Calculated results with some random noise added

We ran approximate HSE06 on N migration by the vacancy mechanism in ZnO (P63mc) (wurtzite, on O's site, paired with a vacancy of O, charge +1) and found that its ΔE_m for migration in the (0 0 1) plane is 1.73 eV.

We ran approximate r2SCAN on V_O-mediated S_O diffusion in polar orthorhombic HfO2 (neutral charge state) (remark: At the highest saddle the closed shell isn't the lowest electronic state) and found that its barrier to migration in the [1 0 0] direction is 2.53 eV.

When Se migration by the vacancy mechanism in SiC (P63mc) (4H, on Si's site, paired with a vacancy of Si, charge +1, unpaired electrons: 1) is calculated with approximate r2SCAN, the ΔE_m for migration in the (0 0 1) plane is 5.93 eV.

We ran approximate r2SCAN on V_Si-mediated N_Si diffusion in Si (1- charge state, unpaired electrons: 2) and found that its migration barrier for 3D percolation is 3.31 eV.

We ran approximate r2SCAN on Au migration by the interstitial mechanism in AlN (P63mc) (wurtzite, charge +1) and found that its ΔE_m for migration in the (0 0 1) plane is 1.11 eV.

When Sr on Zr's site next to Y on Zr's site in monoclinic ZrO2 (P21/c) is calculated with approximate HSE06 (remark: the host may rearrange around Sr_Zr–Y_Zr(-1)), the (1-/3-) thermodynamic transition level above the valence band edge is 1.77 eV.

When the F_i–H_i complex in GaN is calculated with approximate HSE06 (remark: F_i–H_i can rearrange into a lower defect; F_i can rearrange into a lower defect), the association energy (F_i′ + H_i^• → (F_i-H_i)^×, positive means attraction) is 1.37 eV.

We ran approximate HSE06 on Ni interstitial migration in GaSb (neutral charge state) and found that its migration barrier for 3D percolation is 0.48 eV.

We ran approximate r2SCAN on Sb migration by the interstitial mechanism in HfZrO4 (Pc) (ordered ferroelectric, charge -1) (remark: In r2SCAN a form with the displaced host atom further from the guest, or the host further rearranged, lies up to 0.4 eV below the lowest compact form) and found that its barrier to migration in the [0 0 1] direction is 1.3 eV.

When the N_O–Li_i complex in alpha-quartz SiO2 (P3221, No. 154) is calculated with approximate HSE06, the association energy (neutral pair from neutral constituents, positive means attraction) is 5.43 eV.

When V_Al-mediated In_Al diffusion in θ-Al2O3 (3- charge state) is calculated with approximate r2SCAN, the barrier to migration in the [0 1 0] direction is 2.52 eV.

When the V_B–H_i complex in h-BN is calculated with approximate HSE06 (remark: v_B can rearrange into a lower defect), the association energy (V_B′ + H_i′ → (V_B-H_i)′′, positive means attraction) is 4.71 eV.

When P interstitial migration in bulk 2H-WSe2 (neutral charge state, unpaired electrons: 1) is calculated with approximate HSE06, the ΔE_m for migration in the (0 0 1) plane is 2.32 eV.

We ran approximate HSE06 on Hf on La's site next to Y on La's site in hexagonal La2O3 (P-3m1) and found that its (1+/0) thermodynamic transition level above the valence band edge is 4.82 eV.

We ran approximate HSE06 on the N_O–N_O complex in monoclinic ZnGaInO4 (P2/m, No. 10) (alloy in an ordered configuration) (remark: the host may rearrange around N_O(+2)) and found that its association energy (N_O^× + N_O^•• → (N_O-N_O)^••, positive means attraction) is 2.46 eV.

When the Ca_Ga–Ga_i complex in monoclinic Ga2O3 is calculated with approximate HSE06, the association energy (Ca_Ga′ + Ga_i^••• → (Ca_Ga-Ga_i)^••, positive means attraction) is 1.62 eV.

We ran approximate HSE06 on Ga on As's site next to Te on As's site in zinc-blende GaAs (F-43m) and found that its (0/1-) thermodynamic transition level above the valence band edge is 0.23 eV.

When the F_O–V_Hf complex in zircon-type HfSiO4 is calculated with approximate HSE06, the association energy (neutral pair from neutral constituents, positive means attraction) is 6.23 eV.

We ran approximate HSE06 on the F_O–La_Sr complex in tetragonal TiSrO3 (I4/mcm, No. 140) (remark: sensitive to the host's soft mode; the perfect host can distort, which the reference lacks) and found that its association energy (neutral pair from neutral constituents, positive means attraction) is -0.75 eV.